A fitted model's guesses for known or invented materials (not simulated directly).

Pt$_2$Hg$_2$Ga$_9$Lu$_3$ [No. 174]; ML-r²SCAN; reflectance (450 nm): 61 %
OsRe$_2$Zr$_3$Si$_2$B [No. 38]; ML-r²SCAN; reflectance (dip in reflectance): 48 %
IrPdBi$_2$O$_6$ [No. 99]; ML-r²SCAN+U; transverse sound speed: 2.0 km/s
dinickel boride (101) covered by zirconium (0001); ML-r²SCAN+rVV10 (remark: this method failed a lab check); work of adhesion (at most twice the metal's surface energy): 3.9 J/m²
Re2SeS3 [Imm2]; ML-r²SCAN+rVV10 and r²SCAN; hole polaron binding: 1.6 meV
BiCrGeO6 [P42nm], at 300 K; ML-r²SCAN+U; lattice thermal conductivity: 17 W/(m K)
Ti$_2$Cu$_2$Rh [No. 139]; ML-r²SCAN; Poisson ratio: 0.34
CaScInS4 [Imma]; ML-r²SCAN; hole mass (along c): 1.4 m_e